Learned estimates of DFT results for real and hypothetical materials (not simulated directly)

When SrY$_{4}$Si$_{3}$O$_{13}$ (space group P-3m1) is calculated with ML-r²SCAN shifted to the HSE06 gap, the birefringence Δn at long wavelengths is 0.0222.

When C$_{2}$H$_{8}$AgRhF$_{6}$N$_{2}$ (space group Pnma) is calculated with ML-r²SCAN+rVV10 shifted to the HSE06 gap, the birefringence Δn at long wavelengths is 0.029.

When CaB$_{2}$C$_{2}$ (space group I4/mcm) is calculated with ML-r²SCAN shifted to the HSE06 gap, the birefringence Δn at long wavelengths is 0.79.

When ZrMn4MoO9 (space group P2/m) is calculated with ML-r²SCAN+U shifted to the HSE06 gap, the birefringence Δn at long wavelengths is 0.149.

We ran ML-r²SCAN+rVV10 shifted to the HSE06 gap on C$_{14}$H$_{9}$F$_{2}$N$_{3}$O$_{3}$S (space group P-1) and found that its birefringence Δn at long wavelengths is 0.50.

When SrMg$_{3}$(CO$_{3}$)$_{4}$ (space group R32) is calculated with ML-r²SCAN shifted to the HSE06 gap, the birefringence Δn at long wavelengths is 0.150.

We ran ML-r²SCAN shifted to the HSE06 gap on CaCu$_{2}$GeS$_{4}$ (space group C2) and found that its birefringence Δn at long wavelengths is 0.156.

We ran ML-r²SCAN+U shifted to the HSE06 gap on BaCuFeO3 (space group I4mm) and found that its birefringence Δn at long wavelengths is 0.075.

When FeIn$_{3}$Hf$_{2}$O$_{10}$ (space group P2$_{1}$) is calculated with ML-r²SCAN+U shifted to the HSE06 gap, the birefringence Δn at long wavelengths is 0.047.

We ran ML-r²SCAN+U+rVV10 shifted to the HSE06 gap on Tl$_{2}$CdCaCl$_{6}$ (space group P-1) and found that its birefringence Δn at long wavelengths is 0.0170.

When HoCdRhO$_{4}$ (space group Imma) is calculated with ML-r²SCAN shifted to the HSE06 gap, the birefringence Δn at long wavelengths is 0.098.

We ran ML-r²SCAN+rVV10 shifted to the HSE06 gap on Rb3LaAc2Te6 (space group C2/m) and found that its birefringence Δn at long wavelengths is 0.119.